Properties predicted by machine learning for possibly hypothetical materials:

Crystal	Space group	System	Functional	Remark	Result
Al0.5Ga0.5N/AlP on ZnO(0001)	-	-	ML-HSE06 + spin-orbit coupling	this method failed a lab check	electron barrier from the first layer into the second -0.60 eV
Li10Rh2H7	P4/mmm	neutral Rh vacancy (V_{Rh}), rhodium-rich environment	ML-DFT (r2SCAN)	-	formation energy 1.49 eV
CsTh2As3	P-6m2	-	ML-r²SCAN+rVV10	without LO-TO splitting	highest zone-center phonon 187 cm-1
fcc Ni (100)/tetragonal PtS (101)	-	-	ML-r²SCAN+rVV10	this method failed a lab check	work of separation 2.79 J/m²
Ga5Pd4Al6	Immm	-	ML-DFT (r2SCAN)	-	mean linear thermal expansion at 300 K 14.3 ppm/K
fcc Au (111)/hexagonal Ta3AlC2 (0001)	-	-	ML-r²SCAN+rVV10	this method failed a lab check	work of separation 4.20 J/m²
K2Po(OH)6	R-3	-	ML-DFT (r2SCAN)	-	predicted band gap 3.43 eV
Ba2AlSbSe5	Cmc2_1	-	ML-r²SCAN+rVV10	-	bulk modulus 39.6 GPa
ZrNi/In2AsP (001) contact	-	-	ML-DFT (r2SCAN)	-	interface energy -0.50 J/m²
BaSnSi2S6	C2/c	at 300 K	ML-DFT (r2SCAN)	-	isotopically pure lattice thermal conductivity 0.84 W/(m K)
Mg3Te2Se	Cmc21	-	ML-r²SCAN+rVV10	-	predicted band gap 3.10 eV
Ga0.75In0.25As/InAs on a (110) Al0.5625Ga0.4375As substrate	-	-	ML-HSE06 + spin-orbit coupling	this method failed a lab check	hole barrier from the first layer into the second -0.30 eV
CaMo4O8(AsO4)2	P4/mbm	-	ML-r²SCAN+U	-	electronic permittivity 4.12
β-strontium imide	-	O substituting for N (O_{N}), defect formation energy minimized over growth conditions	ML-r²SCAN with HSE06 band edges	further charges may be stable	formation energy with Fermi level in mid gap 0.85 eV
ScNbSi	P4/nmm	-	ML-DFT (r2SCAN)	-	resistivity at 300 K 32.5 μΩ cm
Ti	P63/mmc	dilute Zr solute	ML-DFT (r2SCAN)	-	heat of solution from its element 0.32 eV
C8H10Cu2Br4N4O2	P2_1/c	-	ML-r²SCAN+rVV10	-	predicted band gap 1.00 eV
BaZrIn3	I4mm	(100) surface	ML-DFT (r2SCAN)	-	surface energy 0.75 J/m2
calcium niobium oxide glass (Nb/(Ca+Nb) = 0.34)	-	-	ML-r²SCAN+rVV10	a learned potential made the glass	Young's modulus 74 GPa
orthorhombic TiGe2 (010) on top of tetragonal WO3 (001), coincidence cell 2	-	-	ML-r²SCAN+rVV10 with HSE06 band edges	this method failed a lab check	electron barrier -0.77 eV
film of Nb (110) on Ta2O5 (111)	-	-	ML-r²SCAN+rVV10 with HSE06 band edges	-	electron barrier 0.66 eV
MgPd/ZrO2 stack, with 2 O/nm² at the interface	-	-	ML-DFT (r2SCAN)	a learned potential made the glass; this method failed a lab check	effective work function 3.99 eV
SrPd3	P6_3/mmc	neutral Pd vacancy (V_{Pd}), palladium-rich environment	ML-DFT (r2SCAN)	-	formation energy 0.48 eV
RuOsBe2Ge2	P4mm	-	ML-hybrid DFT (HSE06)	-	predicted band gap 0.30 eV
CdV/Al2O3 stack, with 7 O/nm² at the interface	-	-	ML-DFT (r2SCAN)	a learned potential made the glass; this method failed a lab check	effective work function 4.66 eV
amorphous As29In19S52	-	-	ML-r²SCAN with HSE06's shift	a learned potential made the glass; this method failed a lab check	predicted Tauc gap 1.68 eV
Lu2Zn2O5	Pnnm	-	ML-DFT (r2SCAN)	-	shear modulus 54 GPa
Zn3Ni on amorphous ZrO2	-	-	ML-DFT (r2SCAN)	a learned potential made the glass	unrelaxed work of separation 0.94 J/m²
crystalline TiAlN2/Al2O3 stack	-	-	ML-DFT (r2SCAN)	a learned potential made the glass	unrelaxed work of separation 1.66 J/m²
Si7Ni	Im-3m	(411) surface plane	ML-DFT (r2SCAN)	-	surface energy 1.18 J/m2
Ca2PdSnO6	P21/c	-	ML-DFT (r2SCAN)	-	formation energy -2.07 eV/atom
GaAlO3	Pnma	Al on Ga's site, in the growth that favours it most	ML-r²SCAN with HSE06 band edges	further charges may be stable	formation energy with Fermi level in mid gap 0.07 eV